Formula & Space group & Method & Hole density of states mass [m_e] \\
\hline
Ge13H11Cl2N3O3 & P21 & ML-r2SCAN+rVV10 & 4.4 \\
PtS & Fm-3m & ML-HSE06 + spin-orbit coupling & 3.12 \\
K3(B12H12)I & R-3m & ML-r2SCAN meta-GGA & 6.8 \\
Ni$_3$SrNa$_3$Ba$_2$S$_{12}$ & P1 & ML-r2SCAN meta-GGA & 5.2 \\
Sn$_3$Sr$_4$O$_{10}$ & I4/mmm & ML-r2SCAN meta-GGA & 5.5 \\
CuAg$_3$O$_2$ & R-3m & ML-r2SCAN meta-GGA & 2.43 \\
Zn$_2$HgSe$_3$ & Cc & ML-r2SCAN meta-GGA & 1.14 \\
LaBiMn2O6 & Pmc21 & ML-r2SCAN+U & 1.69 \\
YbKO$_2$ & P6$_3$/mmc & ML-r2SCAN meta-GGA & 4.3 \\
Bi$_2$Ag$_2$Cu$_2$K$_3$Cl$_{15}$ & Cm & ML-r2SCAN+rVV10 & 3.9 \\
ordered Sc$_{0.5}$Al$_{0.5}$N & Fdd2 & ML-r2SCAN meta-GGA & 2.62 \\
Zn$_2$K$_3$SbO$_6$ & P3$_1$12 & ML-r2SCAN meta-GGA & 11.0 \\
NiMgP$_2$S$_6$ & P-1 & ML-r2SCAN+rVV10 & 3.81 \\
InTlF$_3$ & I4/mmm & ML-r2SCAN meta-GGA & 4.0 \\
TiRbCs$_2$F$_6$ & P-1 & ML-r2SCAN+U & 17.7 \\
SnFe$_3$GeO$_8$ & F-43m & ML-r2SCAN+U & 12.1 \\
Sn$_2$CdBeAs$_4$ & I-4 & ML-r2SCAN+rVV10 & 0.71 \\
N$_2$TeSe$_2$ & C2/m & ML-r2SCAN+rVV10 & 2.42 \\
Ba3Te2Pd3WO18 & Amm2 & ML-r2SCAN meta-GGA & 8.0 \\
monoclinic FO$_3$RbS & No. 14 & ML-r2SCAN meta-GGA & 19.9 \\
Cs2Ga2Se3 & C2/m & ML-r2SCAN+rVV10 & 1.59 \\
MnSrCl$_4$ & P2/c & ML-r2SCAN+U & 7.2 \\
RuTiCaO$_5$ & P-1 & ML-r2SCAN meta-GGA & 7.2 \\
Bi$_2$FeBa$_4$S$_6$F$_4$ & Pnma & ML-r2SCAN meta-GGA & 13.8 \\
Ag$_3$ScGeS$_2$O$_9$ & C2/c & ML-r2SCAN meta-GGA & 4.7 \\
C$_8$H$_4$F$_4$O & P2$_1$/c & ML-r2SCAN+rVV10 & 9.1 \\
Ag$_2$BaSe$_2$ & P-3m1 & ML-r2SCAN meta-GGA & 1.42 \\
Mg$_2$Sr$_2$BaK$_2$F$_{12}$ & P2$_1$/m & ML-r2SCAN meta-GGA & 15.4 \\
CsAtF2 & R-3m & ML-r2SCAN meta-GGA & 6.6 \\
SrTeF & C2/m & ML-r2SCAN+rVV10 & 2.48 \\
Sr$_3$CsFr$_2$Cl$_9$ & R-3m & ML-r2SCAN+rVV10 & 9.4 \\
Ti$_2$Li$_3$Cs$_5$S$_8$ & C2/c & ML-r2SCAN meta-GGA & 4.8 \\